## YGa in contact with GaP(001)
ML-r2SCAN meta-GGA results
interface energy: -0.52 J/m²